According to ML-r²SCAN+rVV10, BrClCo₂Se₂ (space group Pmm2) has an estimated Eg of 0.0 eV.

At the ML-HSE06 + SOC level, In0.625Al0.375As/AlAs0.625Sb0.375 on GaSb(001) (remark: this method failed a lab check) shows a valence band step from AlAs₀.₆₂₅Sb₀.₃₇₅ to In₀.₆₂₅Al₀.₃₇₅As of -0.1 eV.

According to ML-r²SCAN+rVV10, non-crystalline C₀.₉₆Hf₀.₀₄ (3.399 g/cc) (remark: a learned potential made the glass) has a Young's modulus of elasticity of 720 GPa.

At the ML-HSE06 + SOC level, CdS/In0.0625Al0.9375As0.5P0.5 on InP(001) (remark: this method failed a lab check) shows a valence band step from In₀.₀₆₂₅Al₀.₉₃₇₅As₀.₅P₀.₅ to CdS of -1.0 eV.